{"compound": "In0.1875Al0.0625Ga0.75Sb/AlSb on In0.25Al0.75Sb(001)", "method": "ML-HSE06 with spin–orbit coupling", "remark": "this method failed a lab check", "VBM of the first layer relative to the second layer [eV]": 0.43}
{"compound": "KNd2CuS4", "space_group": "Cmcm", "method": "ML-HSE06+D3", "remark": "4f levels left out", "predicted band gap [eV]": 1.77}
{"compound": "rhombohedral ordered Hg0.2Cd0.8Se", "space_group": "R3m", "method": "ML-DFT (r2SCAN)", "ε(0)": 12.7}
{"compound": "MgPt2RhO6", "space_group": "Cmmm", "method": "ML-DFT (r2SCAN)", "predicted band gap [eV]": 0.00}
{"compound": "Co/BP(110)", "method": "ML-DFT (r2SCAN)", "interfacial energy [J m-2]": 2.35}
{"compound": "HgB4As4S", "space_group": "I-4", "system": "(101) surface", "method": "ML-r2SCAN+rVV10", "valence band maximum below the vacuum level [eV]": 5.20}
{"compound": "monoclinic KMgSiSbAs", "space_group": "C2", "method": "ML-r2SCAN+rVV10", "formation energy from the elements [eV/atom]": -0.43}
{"compound": "amorphous Si64Al28Ti8 oxynitride with 5% N", "method": "ML-DFT (r2SCAN)", "remark": "a learned potential made the glass", "predicted Eg (with band tails) [eV]": 2.79}
{"compound": "triclinic SmCo10Al9", "space_group": "P1", "system": "(130) surface plane", "method": "ML-RPBE", "E_ads(N) from RPBE [eV]": -0.99}
{"compound": "Te2SO7(010) covered by CsCuO(100)", "method": "ML-r2SCAN+rVV10 with HSE06 band edges", "VBM of the film relative to the substrate [eV]": 3.78}
{"compound": "ScIn3/AlSb(001)", "method": "ML-DFT (r2SCAN)", "interfacial energy [J m-2]": 0.38}
{"compound": "Pm-3m HfIr3(100) on P41212 TeO2(100)", "method": "ML-r2SCAN+rVV10 with HSE06 band edges", "remark": "this method failed a lab check", "n-type SBH [eV]": 1.92}
{"compound": "amorphous SiO2/HfO2 with an oxide layer of 50% B and 50% In", "method": "ML-DFT (r2SCAN)", "remark": "a learned potential made the glass; this method failed a lab check; the HfO2 is largely crystalline", "shift in threshold voltage [V]": -0.122}
{"compound": "cubic Sr5V6Ga6", "space_group": "Im-3m", "system": "(211) surface plane", "method": "ML-DFT (r2SCAN)", "surface formation energy [J m-2]": 0.86}
{"compound": "CuMn(CO3)2", "space_group": "P21/c", "system": "at 300 K", "method": "ML-r2SCAN+U", "lattice thermal conductivity κl in the absence of isotopic disorder [W m⁻¹ K⁻¹]": 3.4}
{"compound": "garnet-type Ca3Zn3Te2O12", "system": "As_O", "method": "ML-DD-RSH-CAM", "remark": "further charges may be stable", "(−/0) charge transition level above the VBM [eV]": 4.78}
{"compound": "Ce3Ho4BiTe12", "space_group": "P1", "system": "(010) surface", "method": "ML-r2SCAN+rVV10", "remark": "4f levels left out", "valence band maximum below the vacuum level [eV]": 4.77}
{"compound": "triclinic MnSnGe2I8", "space_group": "P-1", "method": "ML-r2SCAN+U+rVV10", "CBM effective mass [m_e]": 0.55}
{"compound": "tetragonal NaZnAs", "space_group": "P4/nmm", "method": "ML-r2SCAN and HSE06", "ε(0)": 16.7}
{"compound": "CoSn2(101)/CuInS2(103)", "method": "ML-r2SCAN+rVV10", "remark": "this method failed a lab check", "interface separation energy [J m-2]": 0.99}
{"compound": "InAs0.75P0.25/InAs on InP(110)", "method": "ML-HSE06 with spin–orbit coupling", "remark": "this method failed a lab check", "VBM of the first layer relative to the second layer [eV]": -0.14}
{"compound": "Ga10As26Se13S51 glass (at.%)", "method": "ML-hybrid DFT (HSE06)", "remark": "a learned potential made the glass", "predicted electronic gap not counting tail states [eV]": 2.31}
{"compound": "Sr3V2O8(0001)/Ge3N4(10-10)", "method": "ML-r2SCAN+rVV10", "remark": "this method failed a lab check", "interface separation energy [J m-2]": 1.64}
{"compound": "monoclinic Hf4C3O", "space_group": "C2/m", "method": "ML-DFT (r2SCAN)", "bulk modulus B0 [GPa]": 239}
{"compound": "tetragonal FrRa2Nb3O10", "space_group": "P4/mmm", "method": "ML-DFT (r2SCAN)", "bulk modulus B0 [GPa]": 86}
{"compound": "(Al2O3)0.6(P2O5)0.2(B2O3)0.2 glass", "method": "ML-r2SCAN with HSE06's shift", "remark": "a learned potential made the glass; this method failed a lab check", "predicted Tauc-plot optical bandgap [eV]": 6.68}
{"compound": "P4/mmm CuAu(101) on Fddd Ag2SO4(001)", "method": "ML-r2SCAN+rVV10 with HSE06 band edges", "remark": "this method failed a lab check", "n-type SBH [eV]": 1.48}
{"compound": "trigonal ordered GeSiBr0.5Cl0.5", "space_group": "P-3m1", "system": "V_Cl", "method": "an ML model of the study of a defect (r2SCAN+rVV10, against HSE06's band edges)", "remark": "further charges may be stable", "ΔEf of the defect at midgap under optimal growth conditions for its formation [eV]": 1.20}
{"compound": "cubic Ba2AgTeO6", "space_group": "Fm-3m", "system": "V_O migration, path: the easiest", "method": "ML-r2SCAN on a learned potential's paths", "diffusion energy barrier [eV]": 0.78}
{"compound": "TaNi2Ga/Ge(100)", "method": "ML-r2SCAN with HSE06 band edges", "remark": "this method failed a lab check", "n-type SBH [eV]": 0.52}
{"compound": "K5Rb5In2Mo8O32", "space_group": "C2/c", "method": "ML-DFT (r2SCAN)", "shear modulus μ [GPa]": 15.4}
{"compound": "orthorhombic Ba2MgO3", "space_group": "Immm", "system": "(011) surface plane", "method": "ML-DFT (r2SCAN)", "valence band maximum below the vacuum level [eV]": 2.87}